Approximate values from a learned model for real and hypothetical materials (not first-principles results):

(0001) Mo2ScYN6 surface (No. 160), from the bulk band edges by ML-r2SCAN -> ionization potential 6.71 eV
(0 1 1) Cu5Na5Sb2As3O20 surface (No. 1), from the bulk band edges by ML-HSE06 -> ionization potential 6.99 eV